Machine-learning estimates, not calculations

zinc-blende InP, Re_In bound to a nearest-neighbour In vacancy in charge state -1 / estimated r2SCAN / migration barrier 2.3 eV
ZrO2 in P21/c, +3 state of diffusing Ta interstitials, monoclinic / ML-r2SCAN / energy barrier for diffusion (excluding formation) 2.43 eV
sinoite (Si2N2O), F on N's site next to Sr on Si's site / estimated HSE06 / binding energy (positive if they attract) (Fermi level at the conduction band's bottom) -0.45 eV
wurtzite ZnO in P63mc, single Mg atom replacing Zn paired with substitutional Nb on the Zn site at nearest-neighbour distance / estimated HSE06 (remark: shallow levels aren't counted) / +2/+1 thermodynamic level (from VBM) 2.01 eV
monoclinic HfO2, Li_i-N_i complex / surrogate HSE06 (remark: shallow levels aren't counted) / location of ε(+4/+3) above the valence band edge 0.96 eV
silicon, B at a site normally held by Si adjacent to K at an interstitial site / ML-HSE06 / binding energy (positive if they attract) (between neutral defects) 1.49 eV
rutile GeO2, Be_Ge–V_Ge pair in the -6 charge state / surrogate HSE06 / migration barrier 2.2 eV
β-Ga2O3, nearest-neighbor pair of interstitial Cl and substitutional Te on the O sublattice / surrogate HSE06 / fixed-charge binding energy for Te_O(+4) + Cl_i(+1) → Te_O–Cl_i(+5) -0.57 eV